| compound | space group | case | theory | remark | acceptor ionization energy (-1/0) [eV] |
|---|---|---|---|---|---|
| HfO2 | Pbca | V on Hf's site | ML-r2SCAN with HSE06 band edges | further charges may be stable | 2.79 |